YReCoSi2 (yttrium rhenium cobalt silicide) [P4/nmm, no. 129] was studied in ML-r²SCAN, where its predicted E_gap equals 0.00 eV.